Output of a DFT surrogate for known or invented materials.

[an ML model of a dielectric-dependent hybrid with spin–orbit coupling] Ba0.5Pb0.5SnO3/PbHfO3 on Ba0.5Sr0.5ZrO3(001) (remark: this method failed a lab check): hole barrier from the first layer into the second = -0.7 eV
[ML-DFT (r2SCAN)] TaCrRu2Ag2 (Amm2, no. 38): bulk modulus = 161 GPa
[ML-DFT (r2SCAN)] RhSb deposited on AlGaSb2(110): interface energy = 0.4 J/m²
[ML-DFT (r2SCAN)] Hf3ScMn3Ge3Pd3 (C2/m): bulk modulus = 130 GPa
[ML-DFT (r2SCAN)] Ga in Cu at 900 K: free energy of segregation to grain boundaries = -0.2 eV
[ML-r2SCAN with HSE06 band edges] ScPt3 deposited on Ge(100) (remark: this method failed a lab check): electron barrier = 0.5 eV
[ML-r2SCAN with HSE06's shift] amorphous TeTiAlOx (Te:Ti:Al = 68:20:12) (remark: a learned potential made the glass; this method failed a lab check): predicted Tauc gap = 3.6 eV
[ML-r2SCAN+rVV10] P-1 CaGe2O5(010) on Cmcm Sr2Ta2O7(010) (remark: this method failed a lab check): work of separation = 0.9 J/m²
[ML-r2SCAN with HSE06 band edges] ZrNi deposited on Ga2AsSb(001) (remark: this method failed a lab check): electron barrier = 0.0 eV
[ML-r2SCAN with HSE06's shift] amorphous Si45La34Mg21 oxynitride with 55% N (remark: a learned potential made the glass; this method failed a lab check): predicted Tauc gap = 3.8 eV
[ML-r2SCAN with HSE06 band edges] Mg5SeS4 (I4/mmm), F on Se's site (remark: further charges may be stable): transition level above valence band (0/-1) = 3.4 eV
[an ML model of a dielectric-dependent hybrid with spin–orbit coupling] β-Al1.25In0.5Ga0.25O3/β-Al1.5In0.5O3 on β-Al1.5Ga0.5O3(010) (remark: this method failed a lab check): hole barrier from the first layer into the second = 0.1 eV
[ML-r2SCAN+rVV10 with HSE06 band edges] P-62m SrP(10-10) on P42/mnm FeGa3(001): valence offset (film less substrate) = -0.1 eV
[ML-r2SCAN+rVV10] V3H2Se4S2F (P2/c), (111) surface: ionization energy = 5.3 eV
[ML-DFT (r2SCAN)] Cu3VSe2S2 (Cmm2, no. 35): shear modulus = 27 GPa
[ML-r2SCAN+rVV10] Li2SrBa2Ge2Te4Se2 (R-3m): shear modulus = 24 GPa
[ML-HSE06 with spin–orbit coupling] InAlAs (In fraction 0.125)/Al0.75Ga0.25As0.375Sb0.625 heterojunction on a (001) GaAs substrate (remark: this method failed a lab check): electron barrier from the first layer into the second = 0.0 eV
[ML-DFT (r2SCAN)] amorphous Al-Y-B-O-N (cation ratio Al:Y:B = 75:13:12, N/(N+O) = 0.5) (remark: a learned potential made the glass): static dielectric constant = 11
[ML-DFT (r2SCAN)] Cr2Ru2N (R-3m, no. 166), Ru/Cr site exchange, charge: 0: energy to exchange two nearby atoms = 0.7 eV
[ML-r2SCAN+rVV10] K3Ba2NpS6 (C2/m): hole mass = 11 m_e
[ML-DFT (r2SCAN)] Cs2Pd4Cr6S17 (P-1, no. 2): hole mass = 4 m_e
[ML-HSE06 with spin–orbit coupling] ZnSSe (Se fraction 0.25)/GaAs heterojunction on a (110) GaP substrate (remark: this method failed a lab check): hole barrier from the first layer into the second = -1.6 eV
[ML-DFT (r2SCAN)] amorphous Cu–Ni–Te (64 at.% Cu, 30 at.% Ni and 6 at.% Te) (remark: a learned potential made the glass; the modulus is about 15% above a fully relaxed glass's): Young's modulus = 85 GPa
[ML-RPBE] DyCoIn5 (P4/mmm, no. 123), (001) face: adsorption energy of H by RPBE = 0.1 eV